At the ML-r²SCAN level, Cu₃SnSr₂As₄ in P4̄m2 shows an ε_2 at 0.5 eV excluding the intraband (Drude) term of 21.6.
At the ML-r²SCAN level, InAuCaSr in Amm2 shows an ε_2 at 0.5 eV excluding the intraband (Drude) term of 63.
According to ML-r²SCAN, Au₃Rh₂Y₃ in P6̄2m has an ε_2 at 0.5 eV excluding the intraband (Drude) term of 69.
According to ML-r²SCAN, Ta2Nb3Zn5 in R32 has an ε_2 at 0.5 eV excluding the intraband (Drude) term of 68.
At the ML-r²SCAN level, RhPt₁₃Pd₃Zn₂Ca in Imm2 shows an ε_2 at 0.5 eV excluding the intraband (Drude) term of 153.
At the ML-r²SCAN level, Ni₂Cu₆Zn₄MnTi₃ in I4̄m2 shows an ε_2 at 0.5 eV excluding the intraband (Drude) term of 70.
According to ML-r²SCAN, AuRu₈ in I4/mmm has an ε_2 at 0.5 eV excluding the intraband (Drude) term of 209.
According to ML-r²SCAN, Ga₃Pt₂NiCu₃ in P6̄2m has an ε_2 at 0.5 eV excluding the intraband (Drude) term of 73.
According to ML-r²SCAN, Ca3La4 in C2/m has an ε_2 at 0.5 eV excluding the intraband (Drude) term of 76.
According to ML-r²SCAN, IrPd₄Si in P4/mcc has an ε_2 at 0.5 eV excluding the intraband (Drude) term of 90.
At the ML-r²SCAN level, La5Yb3MgZn9Rh3 in Pnma shows an ε_2 at 0.5 eV excluding the intraband (Drude) term of 98.
According to ML-r²SCAN, Al₄Cu₅ in P1̄ has an ε_2 at 0.5 eV excluding the intraband (Drude) term of 50.
According to ML-r²SCAN, Ru₅LaP₂ in Immm has an ε_2 at 0.5 eV excluding the intraband (Drude) term of 72.
According to ML-r²SCAN+rVV10, SnNaTe₃ in P2₁/m has an ε_2 at 0.5 eV excluding the intraband (Drude) term of 8.1.
According to ML-r²SCAN, Ni₁₈Al₃Ti₈Ta₃ in P4/mmm has an ε_2 at 0.5 eV excluding the intraband (Drude) term of 89.
According to ML-r²SCAN, Ni₄AlZr₂Y in Fm3̄m has an ε_2 at 0.5 eV excluding the intraband (Drude) term of 76.
At the ML-r²SCAN level, Al16B8Mo9W3 in I4mm shows an ε_2 at 0.5 eV excluding the intraband (Drude) term of 29.1.
At the ML-r²SCAN level, Sr2IrCu in Amm2 shows an ε_2 at 0.5 eV excluding the intraband (Drude) term of 36.6.
According to ML-r²SCAN, Mn₆Mg₅Ge in Immm has an ε_2 at 0.5 eV excluding the intraband (Drude) term of 70.
According to ML-r²SCAN, AlPtTm in Pnma has an ε_2 at 0.5 eV excluding the intraband (Drude) term of 53.
According to ML-r²SCAN, TiRu₂Ge in P4/mmm has an ε_2 at 0.5 eV excluding the intraband (Drude) term of 11.1.
According to ML-r²SCAN, HfNiPd in P4/nmm has an ε_2 at 0.5 eV excluding the intraband (Drude) term of 40.4.
At the ML-r²SCAN level, Rh5PdB2 in Immm shows an ε_2 at 0.5 eV excluding the intraband (Drude) term of 143.
According to ML-r²SCAN, AuGa₄Al₄Mg in P4/mbm has an ε_2 at 0.5 eV excluding the intraband (Drude) term of 188.
At the ML-r²SCAN level, Al₂In₃Mg in P4/mmm shows an ε_2 at 0.5 eV excluding the intraband (Drude) term of 152.
At the ML-r²SCAN level, Au₃Nb in P4/mmm shows an ε_2 at 0.5 eV excluding the intraband (Drude) term of 64.
According to ML-r²SCAN, Ta₃C₂Sb in Imm2 has an ε_2 at 0.5 eV excluding the intraband (Drude) term of 56.
At the ML-r²SCAN level, Ga₂Hf in P6/mmm shows an ε_2 at 0.5 eV excluding the intraband (Drude) term of 57.
According to ML-r²SCAN, NiZnSi in P4/nmm has an ε_2 at 0.5 eV excluding the intraband (Drude) term of 43.7.
At the ML-r²SCAN level, Y6C2AsSe3 in C2/m shows an ε_2 at 0.5 eV excluding the intraband (Drude) term of 1.45.
According to ML-r²SCAN, Au₃Ga₅Ca in I4̄3m has an ε_2 at 0.5 eV excluding the intraband (Drude) term of 91.
At the ML-r²SCAN level, PtMg₆O₂ in Immm shows an ε_2 at 0.5 eV excluding the intraband (Drude) term of 54.